SrHf<sub>x</sub>Sn<sub>1−x</sub>O<sub>3</sub> (x = 0.5)/Ba<sub>x</sub>Sr<sub>1−x</sub>TiO<sub>3</sub> (x = 0.5) interface on a (001) GdScO<sub>3</sub> substrate by an ML model of a dielectric-dependent hybrid + SOC (remark: this method failed a lab check) => conduction-band edge of Ba<sub>0.5</sub>Sr<sub>0.5</sub>TiO<sub>3</sub> above that of SrHf<sub>0.5</sub>Sn<sub>0.5</sub>O<sub>3</sub> -2.64 eV
CoGa<sub>3</sub> contact on AlGaN<sub>2</sub>(10-10) by ML-DFT-r2SCAN => specific interfacial energy 1.58 J/m²
triclinic C<sub>36</sub>H<sub>16</sub>F<sub>10</sub>O<sub>2</sub> (P-1, No. 2), (-112)-oriented surface, from the bulk band edges by ML-DFT-HSE06 => ionisation energy 6.31 eV
monoclinic magnesium scandium sulfide Mg<sub>5</sub>ScS<sub>6</sub> (C2/m, No. 12), (201)-oriented surface by ML-DFT-r2SCAN => surface formation energy 0.68 J/m²
tetragonal gold zinc germanide Au<sub>6</sub>ZnGe (I4/mmm, No. 139) by ML-DFT-r2SCAN => plasma frequency 6.60 eV
Sc3PtC4 (Immm), (011) surface by ML-DFT-r2SCAN => work function Φ 3.02 eV
Fe–Si–C–H glass (47 at.% Fe, 12 at.% Si, 20 at.% C and 21 at.% H, 2.001 g/cm3) by ML-r2SCAN+rVV10 (remark: a learned potential made the glass) => modulus of elasticity 151 GPa
orthorhombic Ti<sub>3</sub>V<sub>2</sub>Ga<sub>3</sub> intermetallic (Immm, No. 71), (114)-oriented surface by ML-DFT-r2SCAN => surface formation energy 1.92 J/m²
Sn(100)/calcite-type MgCO<sub>3</sub>(10−14) by ML-r2SCAN+rVV10 with HSE06 band edges => Schottky barrier to the conduction band 2.70 eV
hexagonal Ti<sub>4</sub>AsCN<sub>2</sub> (P6<sub>3</sub>/mmc, No. 194) by ML-DFT-r2SCAN => K<sub>0</sub> 226 GPa
HfS<sub>2</sub>(0001) [P-3m1] covered by CoSi(100) [P2<sub>1</sub>3] by ML-r2SCAN+rVV10 with HSE06 band edges (remark: this method failed a lab check) => Schottky barrier to the conduction band 0.27 eV
LiBaBP2 (R3m) by ML-DFT-r2SCAN => E<sub>form</sub> -0.76 eV atom⁻¹
monoclinic Ca<sub>5</sub>GeBr<sub>12</sub> (C2/m, No. 12), (20-3)-oriented surface by ML-r2SCAN+rVV10 => surface formation energy 0.23 J/m²
tetragonal potassium copper telluride KCuTe<sub>2</sub> (P4<sub>2</sub>/ncm, No. 138) by ML-r2SCAN+rVV10 => E<sub>form</sub> -0.53 eV atom⁻¹
Ag3Co(NO2)6 (R-3) by ML-r2SCAN+U => predicted E<sub>gap</sub> 2.29 eV
Ge(110) [Fd-3m] grown on Si<sub>3</sub>Ge(112) [P-4m2] [diamond structure (110)] by ML-r2SCAN+rVV10 (remark: this method failed a lab check) => work of interfacial separation 2.94 J/m²